{"formula": "BeCd/amorphous Al2O3 gate stack", "xc": "ML-DFT (r2SCAN)", "remark": "a learned potential made the glass", "rigid work of separation [J m⁻²]": 1.55}
{"formula": "Cl1 Cu2 F3 N4 Sc4", "sg": "P3m1", "case": "absolute temperature 300 K", "xc": "ML-DFT (r2SCAN)", "k_L (no isotope scattering) [W m⁻¹ K⁻¹]": 5.7}
{"formula": "Al1 In2 Li1 Te4", "sg": "I-4", "case": "(100)-oriented surface", "xc": "ML-DFT (r2SCAN)", "DFT-r2SCAN adsorption energy of atomic hydrogen [eV]": -0.02}
{"formula": "Cd1 Fe2 Te4", "sg": "P2_1", "xc": "ML-DFT (r2SCAN)", "predicted electronic band gap [eV]": 0.61}
{"formula": "Ag8 Hf1 Se12 Th3", "sg": "C2", "case": "(001)-oriented surface", "xc": "ML-DFT (r2SCAN)", "surface formation energy [J m⁻²]": 0.36}
{"formula": "Be2 Ge1 O4", "sg": "P2_1/c", "xc": "ML-r2SCAN, quasi-harmonic to first order", "r2SCAN-calculated average linear thermal expansivity at T = 300 K [ppm/K]": 4.5}
{"formula": "Ga3 Na2 Sn27 Tl1 Zn6", "sg": "C2/m", "case": "(20-1)-oriented surface", "xc": "ML-RPBE", "energy of hydrogen adsorption with the revised Perdew–Burke–Ernzerhof (RPBE) functional [eV]": 0.16}
{"formula": "Ca(001) in contact with ReB2(10−10)", "xc": "ML-r2SCAN+rVV10", "remark": "this method failed a lab check", "ideal work of separation [J m⁻²]": 2.75}
{"formula": "Pm-3m HoHg(111) on Ibam SiS2(100)", "xc": "ML-r2SCAN+rVV10 with HSE06 band edges", "remark": "this method failed a lab check; 4f levels left out", "φ_Bn [eV]": 1.03}
{"formula": "K(110) in contact with CoSi(110)", "xc": "ML-r2SCAN+rVV10", "remark": "this method failed a lab check", "ideal work of separation [J m⁻²]": 1.25}
{"formula": "Ag1 Ga1 Se1 Te1", "sg": "Cc", "case": "(010)-oriented surface, from the bulk band edges", "xc": "ML-hybrid DFT (HSE06)", "IP [eV]": 5.61}
{"formula": "silicon monoselenide (SiSe)", "sg": "Pc", "xc": "ML-hybrid DFT (HSE06)", "electronic part of the relative permittivity (ε_el)": 7.15}
{"formula": "R-3m Pt2Te3(0001) contact on Pn-3m SiC2N4(111)", "xc": "ML-r2SCAN+rVV10 with HSE06 band edges", "remark": "this method failed a lab check", "φ_Bn [eV]": 3.57}
{"formula": "Cd1 F1 K1 S1", "sg": "R3m", "xc": "ML-r2SCAN+rVV10", "lattice contribution to the thermal conductivity at 300 K (directional average, single isotope per element, r2SCAN + BTE) [W m⁻¹ K⁻¹]": 2.65}
{"formula": "Ta3Si/amorphous SiO2 gate stack", "xc": "ML-DFT (r2SCAN)", "remark": "a learned potential made the glass", "rigid work of separation [J m⁻²]": 1.50}
{"formula": "Ag3 Ba6 La1 Sc1 Te5", "sg": "R-3m", "xc": "ML-hybrid DFT (HSE06)", "predicted electronic band gap [eV]": 0.00}